Properties predicted by machine learning for materials that may not exist (not first-principles results).

Compound & Space group & Case & Theory & Remark & Result \\
\hline
Hf$_{2}$OsSb & #11 & - & ML-r²SCAN & - & estimated E$_{gap}$ 0.00 eV \\
Si–Sb–Te–S glass (8 at.% Si, 51 at.% Sb, 15 at.% Te and 26 at.% S) & - & - & ML-r2SCAN+D3 & a learned potential made the glass & estimated band gap excluding tail states 1.23 eV \\
SrCaV$_{2}$Sb$_{2}$Pd$_{2}$O$_{16}$ & #2 & - & ML-r²SCAN & - & average linear thermal expansivity at T = 300 K 6.9 ppm/K \\
antimony(0001)/beryllium aluminate (101) stack & - & - & ML-r2SCAN+rVV10 with HSE06 band edges & - & electron Schottky barrier 5.20 eV \\
monoclinic gallium(III) selenide (010) contacted by hexagonal AuSn(10$\bar{1}$1) & - & - & ML-r2SCAN+rVV10 with HSE06 band edges & this method failed a lab check & electron Schottky barrier 1.06 eV \\
NpAu$_{2}$Cl & #225 & (110)-oriented surface & ML-r²SCAN & - & work function φ 3.85 eV \\
iron(110)/zinc blende-type silicon carbide (110) stack & - & - & ML-r2SCAN+rVV10 with HSE06 band edges & - & electron Schottky barrier 0.49 eV \\
palladium(111)/diamond-type carbon(001) stack & - & - & ML-r2SCAN+rVV10 & this method failed a lab check & work of separation 3.64 J/m2 \\
aluminum phosphide/AlAsP (50% P) heterojunction, coherently strained to (001)-oriented Ge & - & - & ML-HSE06 with spin–orbit coupling & this method failed a lab check & VBM of AlP relative to AlAs$_{0.5}$P$_{0.5}$ -0.18 eV \\
Ca$_{4}$Sb$_{2}$O$_{9}$ & #165 & - & ML-r²SCAN & - & static ε$_{r}$ 10.4 \\
In$_{0.25}$Al$_{0.75}$As$_{0.625}$Sb$_{0.375}$/In$_{0.6875}$Ga$_{0.3125}$As$_{0.5}$P$_{0.5}$ heterojunction, coherently strained to (001)-oriented Zn$_{0.1875}$Mg$_{0.8125}$S & - & - & ML-HSE06 with spin–orbit coupling & this method failed a lab check & VBM of In$_{0.25}$Al$_{0.75}$As$_{0.625}$Sb$_{0.375}$ relative to In$_{0.6875}$Ga$_{0.3125}$As$_{0.5}$P$_{0.5}$ 0.41 eV \\
Be2SiPN4 & P-1 & - & ML-r2SCANh & - & estimated E$_{gap}$ 4.72 eV \\
GdSc3Sb4O16 & C222 & at 300 K & ML-r²SCAN & - & isotopically pure lattice thermal conductivity 9.3 W/m-K \\
CsScCrInCo$_{2}$Cl$_{14}$ & #15 & - & ML-r2SCAN+U+rVV10 & - & formation enthalpy -1.58 eV/atom \\
CaZn$_{5}$Al$_{7}$ & #44 & (010)-oriented surface & ML-r²SCAN & - & surface energy per unit area 0.82 J/m2 \\
C$_{3}$H$_{9}$B$_{3}$Cl$_{9}$N$_{3}$Si$_{3}$ & #161 & - & ML-r²SCAN & - & electronic dielectric permittivity ε$_{el}$ (r2SCAN meta-GGA) 2.47 \\
V3Ti on amorphous Al2O3 & - & - & ML-r²SCAN & a learned potential made the glass; this method failed a lab check & Φ$_{m}$,eff 3.76 eV \\
PaAu$_{2}$Sn & #139 & (102)-oriented surface & ML-r²SCAN & - & work function φ 3.98 eV \\
La$_{2}$CuGaO$_{6}$ & #148 & point defect $\mathrm{V_{Ga}}$ & ML-r2SCAN with HSE06 band edges & further charges may be stable & trap level E$_{t}$ − E$_{v}$ (+/0) 0.88 eV \\
ThCoSe$_{3}$ & #156 & (10$\bar{1}$1)-oriented surface & ML-RPBE & - & DFT-RPBE OOH adsorption energy 3.42 eV \\
Rb$_{3}$Fe(OH)$_{6}$ & #167 & - & ML-r²SCAN & - & effective mass of holes 15.5 m_e \\
Sn$_{2}$ZrO & #9 & (010)-oriented surface & ML-r²SCAN & - & r2SCAN-calculated oxygen adsorption energy ΔE_O -0.74 eV \\
phosphorene monolayer supported on tantalum nitride (110) & - & - & ML-r2SCAN+rVV10 & - & unrelaxed work of adhesion 3.23 J/m2 \\
β-Lu$_{0.25}$In$_{0.5}$Ga$_{1.25}$O$_{3}$/β-AlGaO$_{3}$ heterojunction, coherently strained to (001)-oriented β-Ga$_{2}$O$_{3}$ & - & - & an ML model of a dielectric-dependent hybrid with spin–orbit coupling & this method failed a lab check & VBM of β-Lu$_{0.25}$In$_{0.5}$Ga$_{1.25}$O$_{3}$ relative to β-AlGaO$_{3}$ 0.38 eV \\